Estimates, from a fitted model

Columns: ML-estimated thermal conductivity [W/(m K)]; ML-estimated Debye temperature [kelvin]; ML-estimated melting point [K]; ML-estimated ΔH_f [eV/atom]; ML-estimated modulus of rigidity [GPa]
CuI0.01Br0.99 = 1.1 160 770 -0.54 10.9
Ba5Sn2As6 = 1.0 210 1400 -1.02 21.8
Ga2Os = 7.7 410 1700 -0.25 110
Zn4Zr3Se10 = 1.3 220 1400 -1.17 21.4
Ca2.958Zn0.0006Mn0.0024Fe0.099Al1.94Si3O12 = 7.2 820 1900 -3.41 109
IrSn3 = 9 250 1300 -0.30 50
chromium diarsenide (CrAs2) = 6.4 430 1300 -0.22 83
Yb9Mg4Bi9 = 1.2 160 1300 -0.83 24.2
Cu3Ga2Si3O12 (Ia-3d, No. 230) = 4.9 630 1600 -2.24 82
Be3Bi2 = 7.1 230 1100 0.12 28.2
Sn0.9B0.1O2 = 24 520 1900 -2.01 89
Ag0.94Ge0.06 = 100 210 1100 0.02 28.5
MgSnSbP (I-42d, No. 122) = 3.7 260 920 -0.31 21.8
KBaAsS4 = 1.1 200 1000 -1.21 10.4
Li2B3SbO8 (P21/c) = 4.0 560 1200 -2.38 49.0
CaIZnBiS3 = 0.63 210 1200 -1.09 17.7
SrGeN2 = 6.8 400 1800 -0.79 50.0
NiSbRh = 24 300 1400 -0.39 55
TmSi2P2 = 16 410 1700 -0.73 57
Mn3Si2S6 (P-31c, No. 163) = 3.0 280 1300 -0.93 24.3
La0.26Sb0.74IS = 0.61 160 830 -0.74 12.2
La0.01Sr1.99Nb2O7 = 1.4 430 1800 -3.19 59
RbSbO2 (Fm-3m, No. 225) = 1.5 200 950 -1.65 13.4
EuHSe2O8 = 2.5 290 860 -1.49 22.3